At the ML-DFT-r2SCAN level, As₂Ca₂O₇ [#12] shows a static dielectric constant of 8.2. At the ML-r2SCAN+rVV10 level, amorphous (SiO₂)₀.₇₆₉(Al₂O₃)₀.₀₉₉(ZrO₂)₀.₁₃₂ (remark: a learned potential made the glass) shows a density of 2.63 g/cm³. According to ML-DFT-HSE06, Ge₂Se₆Si₃Zn [#9] has an estimated band gap of 1.51 eV. According to ML-r2SCAN+rVV10, the (11̄0) surface plane of B₂BaGe₂O₈ [#2] has an ionization potential of 6.54 eV. According to ML-HSE06 with spin–orbit coupling, a Ga₀.₃₇₅In₀.₆₂₅As/Al₀.₅In₀.₅Sb heterostructure on a (001) GaSb substrate (remark: this method failed a lab check) has a hole barrier from the first layer into the second of -0.40 eV. At the ML-DFT-r2SCAN level, the (12-31) surface of Sr3TaN3 [P63/m] shows an ionization potential of 2.40 eV. At the ML-DFT-r2SCAN level, Mg2V2S7 [C2/c] shows an electronic permittivity of 6.46. At the ML-r2SCAN and HSE06 level, AlKS₂ [#15] shows an electronic permittivity of 3.46.